## trigonal silver chromium oxide (Ag₅Cr₃O₁₂) [No. 164]
ML-r²SCAN results
bare plasma frequency ω_pl: 0.8 eV

## orthorhombic intermetallic SrMg₂Rh [No. 63]
ML-r²SCAN results
bare plasma frequency ω_pl: 4.0 eV

## LaAuRu2Ge2 [P4mm]
ML-r²SCAN results
bare plasma frequency ω_pl: 2.9 eV

## tetragonal intermetallic MgRuGa [No. 107]
ML-r²SCAN results
bare plasma frequency ω_pl: 4.3 eV

## tetragonal strontium silver hydride (SrAg₄H₂) [No. 136]
ML-r²SCAN results
bare plasma frequency ω_pl: 4.7 eV

## hexagonal chromium carbide (CrC₆) [No. 191]
ML-r²SCAN, from the Fermi surface results
mean intraband plasma frequency: 4.4 eV

## MgMo5Ga2 [P-4m2]
ML-r²SCAN results
bare plasma frequency ω_pl: 3.3 eV

## trigonal calcium palladium indium antimonide (CaPd₂InSb₂) [No. 164]
ML-r²SCAN results
bare plasma frequency ω_pl: 4.4 eV

## tetragonal gold scandium selenide (AuSc₅Se₄) [No. 87]
ML-r²SCAN results
bare plasma frequency ω_pl: 1.9 eV

## tetragonal intermetallic Sc₂HfCo₃ [No. 123]
ML-r²SCAN results
bare plasma frequency ω_pl: 4.3 eV

## rhombohedral intermetallic Mg₁₃Cu₃ [No. 166]
ML-r²SCAN results
bare plasma frequency ω_pl: 5.6 eV

## tetragonal Ba₆SbSe₂I₃ [No. 141]
ML-r²SCAN+rVV10 results
bare plasma frequency ω_pl: 3.1 eV

## tetragonal Ba₄Er₄In₃P₄Rh₁₂ [No. 123]
ML-r²SCAN results
bare plasma frequency ω_pl: 2.6 eV

## orthorhombic intermetallic NbMn₂Ru₃ [No. 65]
ML-r²SCAN results
bare plasma frequency ω_pl: 3.7 eV

## cubic nickel mercury antimonide (Ni₄HgSb₁₂) [No. 204]
ML-r²SCAN+rVV10 results
bare plasma frequency ω_pl: 3.9 eV

## orthorhombic lanthanum iridium germanide (LaIrGe₂) [No. 63]
ML-r²SCAN results
bare plasma frequency ω_pl: 4.5 eV

## orthorhombic titanium antimonide (TiSb₅) [No. 63]
ML-r²SCAN, from the Fermi surface results
mean intraband plasma frequency: 3.0 eV

## tetragonal intermetallic Ca₆MgZn₅ [No. 79]
ML-r²SCAN results
bare plasma frequency ω_pl: 4.7 eV

## orthorhombic calcium copper iridium carbide (Ca₂Cu₂Ir₃C₄) [No. 69]
ML-r²SCAN results
bare plasma frequency ω_pl: 3.1 eV

## triclinic chromium nickel carbide (CrNiC) [No. 2]
ML-r²SCAN results
bare plasma frequency ω_pl: 2.2 eV

## tetragonal N₂HfB₂ [No. 127]
ML-r²SCAN, from the Fermi surface results
mean intraband plasma frequency: 5.5 eV

## tetragonal Bi₉Ge₅O₅ [No. 85]
ML-r²SCAN results
bare plasma frequency ω_pl: 2.6 eV

## Sc2Mo2B3 [C2/m]
ML-r²SCAN results
bare plasma frequency ω_pl: 3.2 eV

## tetragonal intermetallic Mn₇CrGa₉Cu₄ [No. 139]
ML-r²SCAN results
bare plasma frequency ω_pl: 3.8 eV